Estimated by a model fitted to DFT

2H-MoS2 [P63/mmc], Si at a Mo site next to interstitial Mn by estimated HSE06 → binding energy of the pair in charge state +1 1.77 eV
bulk 2H-WSe2, Mo on W's site next to Sc on W's site by ML-predicted HSE06 → binding energy for E_F pinned at the valence band's top 0.04 eV
zinc-blende InP, first-neighbour pair formed by the Sn_In substitutional defect and Al on the In sublattice by ML-HSE06 → binding energy associated with Al_In(0) + Sn_In(+1) → Al_In–Sn_In(+1) -0.02 eV
β-Ga2O3, one N atom in an interstitial position immediately neighbouring Mo on the Ga sublattice by surrogate HSE06 → fixed-charge binding energy for Mo_Ga(+2) + N_i(+2) → Mo_Ga–N_i(+4) -1.24 eV
rutile SnO2, indium in place of one tin atom paired with substitutional phosphorus on the oxygen sublattice by ML-HSE06 → pair binding energy at total charge -1 0.26 eV
wurtzite ZnO, magnesium on the zinc site paired with tantalum substituting for zinc by surrogate HSE06 → binding energy (positive if they attract) (between neutral defects) 0.01 eV
α-quartz SiO2 [P3221], 1NN complex of substitutional Re on the Si site with the P-on-Si substitution by surrogate HSE06 → binding energy associated with P_Si(+1) + Re_Si(0) → P_Si–Re_Si(+1) 0.53 eV
α-SnO [P4/nmm], one Mn atom in an interstitial position and P substituting for Sn side by side by ML-HSE06 → binding energy of the pair in charge state +2 1.35 eV
wurtzite AlN, Cd-on-Al substitution next to a single Na atom replacing Al by surrogate HSE06 → binding energy of the neutral pair 0.46 eV
bixbyite In2O3, Fe_In substitutional defect as a nearest neighbour of Mg at a site normally held by In by ML-HSE06 → binding energy in the neutral charge state 0.44 eV
beta-Si3N4, nearest-neighbor pair of a vacancy on the N site and Fe at a Si site by ML-predicted HSE06 → pair binding energy at total charge +2 2.32 eV
crystalline InGaZnO4, with Ga and Zn ordered in rows, Ti on Zn's site next to interstitial F by ML-HSE06 → binding energy (positive if they attract) (Ti_Zn(+2) + F_i(-1) → Ti_Zn–F_i(+1)) 0.95 eV
zinc-blende ZnTe, Zr occupying one Zn site immediately neighbouring Cl substituting for Te by surrogate HSE06 → stabilization energy of the pair in Cl_Te(+1) + Zr_Zn(0) → Cl_Te–Zr_Zn(+1) 0.69 eV
α-Al2O3 [R-3c], C on O's site next to Sn on Al's site by estimated HSE06 → binding energy (positive if they attract) (C_O(-1) + Sn_Al(+1) → C_O–Sn_Al(0)) 1.76 eV
diamond cubic silicon, complex formed by interstitial F and a vanadium substitutional by ML-estimated hybrid DFT (HSE06) → E$_{b}$ for $\mathrm{vanadium_{Si}}^{0}$ + $\mathrm{F_{i}}^{+}$ ⇌ ($\mathrm{vanadium_{Si}}$–$\mathrm{F_{i}}$)$^{+}$ (isolated defects minus complex) 0.69 eV
zinc-blende BAs, single Mo atom replacing B next to substitutional Sc on the B site by ML-predicted HSE06 → energy lowering upon pairing, Mo_B(+1) + Sc_B(0) → Mo_B–Sc_B(+1) 0.21 eV
HfO2 [Pca21], Si on O's site next to interstitial O by ML-predicted HSE06 → binding energy (positive if they attract) (Si_O(+2) + O_i(-2) → Si_O–O_i(0)) 2.93 eV
wurtzite GaN, substitutional rhenium on the gallium sublattice next to substitutional tin on the gallium sublattice by ML-HSE06 → binding energy associated with Re_Ga(+2) + Sn_Ga(+1) → Re_Ga–Sn_Ga(+3) -0.84 eV
hafnon, HfSiO4, As_Si-N_O pair by ML-estimated HSE06 → binding energy (attraction positive) for As_Si(-3) + N_O(-1) → As_Si–N_O(-4) -1.12 eV
zinc-blende GaAs, Be on Ga's site next to Cl on As's site by ML-HSE06 → energy gain upon Be_Ga(-1) + Cl_As(0) → Be_Ga–Cl_As(-1) 0.49 eV
HfZrO4 [Pc], Lu on Zr's site next to Ti on Hf's site, an ordered alloy by surrogate HSE06 → fixed-charge binding energy for Lu_Zr(-1) + Ti_Hf(-1) → Lu_Zr–Ti_Hf(-2) -0.08 eV
4H-SiC, Br at a Si site paired with O at a C site by ML-estimated HSE06 → binding energy (positive if they attract) (Fermi level at mid-gap) 1.78 eV
diamond-cubic Ge, substitutional Hf on the Ge sublattice paired with a Sb_Ge substitution by ML-HSE06 → E_B (neutral) 0.13 eV
zinc-blende SiGe, nearest-neighbor pair of a Re_Ge substitution and hafnium substituting for germanium, an ordered alloy by ML-estimated HSE06 → complex binding energy, Hf_Ge(0) + Re_Ge(0) → Hf_Ge–Re_Ge(0) 0.24 eV